{"compound": "Fm3̄m Na₂O(111) on a P6₃/mmc YCuO₂(112̄0) substrate", "method": "ML-r2SCAN+rVV10", "remark": "this method failed a lab check", "separation work [J m-2]": 1.1}